Machine-learning estimates, not calculations

fcc Cu (111)/tetragonal BaAu₂O₄ (112); ML-estimated r2SCAN+rVV10 (remark: this method failed a lab check: work of separation); work of separation: 2.8 J m-2
F-43m NiMnSb(100) on Pm-3m Mg3NF3(100); ML-estimated r2SCAN+rVV10 (remark: this method failed a lab check: work of separation); work of separation: 1.9 J m-2